All values below are estimates from a machine-learned model of what the named method would give, not calculations or measurements. Some random noise has been added.

With estimated r2SCAN, the segregation energy (minimum dopant energy over interface sites minus its energy within the semiconductor) for an extra Li atom between lattice sites at the interface between NbSi2 and Ge(110) (remark: an idealized interface) is -0.7 eV.
If you need the interface segregation energy (referenced to the dopant inside the semiconductor, negative if the best interface site attracts it) for one H atom in an interstitial position at the interface of amorphous SiO2 on SiGe3(001) (remark: an idealized interface; a learned potential made the glass), estimated r2SCAN gives -1.2 eV.
The estimated r2SCAN value of the interface segregation energy for the B interstitial sitting between the TiAl2 film and the Si(111) surface (remark: an idealized interface) is -3.4 eV.
For a single SnV defect in Si after capturing interstitial Ta, the attachment energy (one extra neutral interstitial joining a neutral cluster, positive if bound) expected from estimated HSE06 is about 2.5 eV.
Within estimated HSE06, the neutral-pair binding energy (positive when the pair is more stable than its separate neutral parts) for the Pd interstitial directly beside the Ti interstitial in anatase TiO2 comes to about 0.8 eV.
Modelling the Fe_i defect next to Re at a site normally held by Mo in MoS2 (P63/mmc) with estimated HSE06, one finds that the pair stabilization energy (energy saved by combining two neutral defects into a neutral complex) is 0.5 eV.
The estimated HSE06 data give the binding energy (separated minus paired, all defects neutral) for the Si monovacancy and Co occupying one Ge site in adjacent positions in the SiGe, ordered as zinc blende (the real alloy is random) lattice as about 1.7 eV.
Evaluating the pairwise binding energy for W at a site normally held by Si directly beside the Pt-on-Si substitution in SiGe, ordered as zinc blende (the real alloy is random) (remark: all defects neutral) with estimated HSE06 gives 0.9 eV.
Estimated HSE06 predicts the pairing energy (isolated neutral defects minus neutral pair, positive if bound) for zinc-blende GaAs containing an empty As lattice site and an extra Al atom between lattice sites as nearest neighbours to be 3.3 eV.
The entry for a single B atom replacing W adjacent to Ta substituting for W in bulk 2H-WS2 records the estimated HSE06 defect binding energy (pair and separate parts all uncharged, positive means bound) as 0.7 eV.
Here the pair binding strength (energy by which the neutral pair lies below its separate neutral constituents) for the 1NN complex of the F_i defect with an interstitial Zn atom in zinc-blende BAs is given by estimated HSE06 as about 1.29 eV.
